Neural-network predictions for real and hypothetical materials.

P6/mmm ScB2(10-11) on P21 HfZrO4(10-2) [ferroelectric hafnia (210)]
functional: ML-r2SCAN+rVV10 with HSE06 band edges
remark: this method failed a lab check
Schottky barrier height for electrons: 1.48 eV

Ni₂Ge(001) (Pnma) deposited on Na₃As(101̄0) (P6₃/mmc), coincidence cell 2
functional: ML-r2SCAN+rVV10 with HSE06 band edges
remark: this method failed a lab check
Schottky barrier height for electrons: -0.07 eV

Ta₂AlC(0001) (P6₃/mmc) deposited on Pr₂O₂Te(103) (I4/mmm)
functional: ML-r2SCAN+rVV10 with HSE06 band edges
remark: this method failed a lab check; 4f levels left out
Schottky barrier height for electrons: 0.47 eV

Ti₂C(111) (Fd3̄m) deposited on ZrO₂(100) (Pca2₁)
functional: ML-r2SCAN+rVV10 with HSE06 band edges
remark: this method failed a lab check
Schottky barrier height for electrons: 0.97 eV

ZrS(001) (P4/nmm) deposited on Sr₂ZnN₂(110) (I4/mmm)
functional: ML-r2SCAN+rVV10 with HSE06 band edges
remark: this method failed a lab check
Schottky barrier height for electrons: 0.18 eV

Pt(100) (Fm3̄m) deposited on Bi₂SiO₅(110) (Cmc2₁)
functional: ML-r2SCAN+rVV10 with HSE06 band edges
remark: this method failed a lab check
Schottky barrier height for electrons: 1.91 eV

HfN(100) (Fm3̄m) deposited on BaWO₄(001) (I4₁/a)
functional: ML-r2SCAN+rVV10 with HSE06 band edges
remark: this method failed a lab check
Schottky barrier height for electrons: 0.71 eV

In(001) (I4/mmm) deposited on Ba₂ZrS₄(001) (I4/mmm), coincidence cell 2
functional: ML-r2SCAN+rVV10 with HSE06 band edges
remark: this method failed a lab check
Schottky barrier height for electrons: -0.48 eV

Im-3m Nb(110) on Amm2 RbVO3(100)
functional: ML-r2SCAN+rVV10 with HSE06 band edges
remark: this method failed a lab check
Schottky barrier height for electrons: 0.50 eV

NiB(010) (Cmcm) deposited on AgAuF₄(101) (I4/mcm)
functional: ML-r2SCAN+rVV10 with HSE06 band edges
remark: this method failed a lab check
Schottky barrier height for electrons: 1.05 eV

Cu(110) (Fm3̄m) deposited on Ho₂O₃(110) (Ia3̄)
functional: ML-r2SCAN+rVV10 with HSE06 band edges
remark: this method failed a lab check; 4f levels left out
Schottky barrier height for electrons: 1.86 eV

P-62m TaN(10-10) on Fm-3m PbS(100), fit 2
functional: ML-r2SCAN+rVV10 with HSE06 band edges
remark: this method failed a lab check
Schottky barrier height for electrons: -0.20 eV

CoSi(100) (P2₁3) deposited on In₄Se₃(010) (Pnnm)
functional: ML-r2SCAN+rVV10 with HSE06 band edges
remark: this method failed a lab check
Schottky barrier height for electrons: 0.16 eV

TaS₂(0001) (P6₃/mmc) deposited on Mg₂Sn(111) (Fm3̄m)
functional: ML-r2SCAN+rVV10 with HSE06 band edges
remark: this method failed a lab check
Schottky barrier height for electrons: 0.24 eV

Ta(100) (Im3̄m) deposited on Ba₂SnO₄(001) (I4/mmm)
functional: ML-r2SCAN+rVV10 with HSE06 band edges
remark: this method failed a lab check
Schottky barrier height for electrons: 0.16 eV

RuAl(100) (Pm3̄m) deposited on MgGeP₂(101) (I4̄2d)
functional: ML-r2SCAN+rVV10 with HSE06 band edges
remark: this method failed a lab check
Schottky barrier height for electrons: 0.97 eV

Pm-3n W(110) on F-43m GaSb(100)
functional: ML-r2SCAN+rVV10 with HSE06 band edges
remark: this method failed a lab check
Schottky barrier height for electrons: 0.57 eV

NdCd(110) (Pm3̄m) deposited on RbLuTe₂(101̄4) (R3̄m)
functional: ML-r2SCAN+rVV10 with HSE06 band edges
remark: this method failed a lab check; 4f levels left out
Schottky barrier height for electrons: 0.34 eV

I4/mmm MoSi2(101) on P63/mmc BaAgP(10-12), fit 4
functional: ML-r2SCAN+rVV10 with HSE06 band edges
remark: this method failed a lab check
Schottky barrier height for electrons: 0.34 eV

SrPd₅(101̄0) (P6/mmm) deposited on AlSb(110) (F4̄3m)
functional: ML-r2SCAN+rVV10 with HSE06 band edges
remark: this method failed a lab check
Schottky barrier height for electrons: 1.00 eV

Al(100) (Fm3̄m) deposited on ThCu₂P₂(101̄1) (P3̄m1)
functional: ML-r2SCAN+rVV10 with HSE06 band edges
remark: this method failed a lab check
Schottky barrier height for electrons: -0.03 eV

ZrSi₂(010) (Cmcm) deposited on Cu₂WS₄(001) (I4̄2m)
functional: ML-r2SCAN+rVV10 with HSE06 band edges
remark: this method failed a lab check
Schottky barrier height for electrons: 0.60 eV

Pd₅B₂(100) (C2/c) deposited on BeTe(100) (F4̄3m)
functional: ML-r2SCAN+rVV10 with HSE06 band edges
remark: this method failed a lab check
Schottky barrier height for electrons: 1.87 eV

TiAl₃(112) (I4/mmm) deposited on BaAl₂Te₄(100) (P4/nbm)
functional: ML-r2SCAN+rVV10 with HSE06 band edges
remark: this method failed a lab check
Schottky barrier height for electrons: 0.40 eV

RuB₂(100) (Pmmn) deposited on CuAlS₂(110) (I4̄2d)
functional: ML-r2SCAN+rVV10 with HSE06 band edges
remark: this method failed a lab check
Schottky barrier height for electrons: 1.51 eV

C(0001) (P6₃/mmc) deposited on CaSb₂O₆(101̄1) (P3̄1m)
functional: ML-r2SCAN+rVV10 with HSE06 band edges
remark: this method failed a lab check
Schottky barrier height for electrons: 0.80 eV

Ti(101̄0) (P6₃/mmc) deposited on SnO₂(100) (P4₂/mnm)
functional: ML-r2SCAN+rVV10 with HSE06 band edges
remark: this method failed a lab check
Schottky barrier height for electrons: -0.59 eV

MgAu(110) (Pm3̄m) deposited on WS₂(0001) (P6₃/mmc)
functional: ML-r2SCAN+rVV10 with HSE06 band edges
remark: this method failed a lab check
Schottky barrier height for electrons: 0.42 eV

Pm-3m ScPt(110) on R-3m GeSb2Te4(0001)
functional: ML-r2SCAN+rVV10 with HSE06 band edges
remark: this method failed a lab check
Schottky barrier height for electrons: -0.11 eV

Fm-3m Au(111) on R-3 Te4O9(0001)
functional: ML-r2SCAN+rVV10 with HSE06 band edges
remark: this method failed a lab check
Schottky barrier height for electrons: 0.73 eV

NbN(100) (Fm3̄m) deposited on AlGaAs₂(100) (P4̄m2) [zincblende (110)]
functional: ML-r2SCAN+rVV10 with HSE06 band edges
remark: this method failed a lab check
Schottky barrier height for electrons: 1.16 eV

ZrMo₂(110) (Fd3̄m) deposited on CaCO₃(101̄1) (R3̄c)
functional: ML-r2SCAN+rVV10 with HSE06 band edges
remark: this method failed a lab check
Schottky barrier height for electrons: 2.41 eV